# ML estimates (not simulated directly)

Calculations on MnTi2NbO8 (manganese titanium niobium oxide) (space group #65) with ML-r2SCAN+U yield a formation energy of -2.9 eV per atom.
Calculations on a dilute Au dopant in Pt with ML-DFT-r2SCAN yield a heat of solution from its element of 0.2 eV.